ML-DFT-r2SCAN predicts that BaRuSn3 [I4mm] has a reflectance (633 nm) of 52.5 %. ML-DFT-r2SCAN gives ScNi2Ge [P63/mmc] a reflectance (633 nm) of 48.4 %. ML-DFT-r2SCAN predicts that Y2Nb [Pnma] has a reflectance (633 nm) of 56.4 %. ML-DFT-r2SCAN gives Rh4Zn3Ga [P4/mmm] a reflectance (633 nm) of 46.8 %. ML-r2SCAN+rVV10 gives SrLa2HgN [P4/mmm] a reflectance (633 nm) of 44.0 %. ML-DFT-r2SCAN gives Ca3Rh4Sb4 [Immm] a reflectance (633 nm) of 49.5 %. ML-DFT-r2SCAN gives TiInSn3 [P21/m] a reflectance (633 nm) of 64.6 %. ML-r2SCAN+rVV10 predicts that Sn2BiSbAsP [R3m] has a reflectance (633 nm) of 69.8 %. ML-DFT-r2SCAN gives TiTaWSb [Pmmm] a reflectance (633 nm) of 55.1 %. ML-DFT-r2SCAN gives Zr3Ti2In5Cu5Ir5 [F-43m] a reflectance (633 nm) of 51.0 %. ML-DFT-r2SCAN predicts that Ca2AuTeSi2 [Fmmm] has a reflectance (633 nm) of 36.3 %. ML-DFT-r2SCAN gives Au6Se2Al [C2/m] a reflectance (633 nm) of 49.7 %. ML-DFT-r2SCAN predicts that CrCo2Pt [I-4m2] has a reflectance (633 nm) of 60.7 %. ML-DFT-r2SCAN predicts that Ca2Ga3Co2Cu2Ge [Cm] has a reflectance (633 nm) of 56.1 %. ML-DFT-r2SCAN predicts that La4C7 [P21/c] has a reflectance (633 nm) of 39.5 %. ML-DFT-r2SCAN predicts that Cu12Zn3Sc [P4/mmm] has a reflectance (633 nm) of 74.2 %.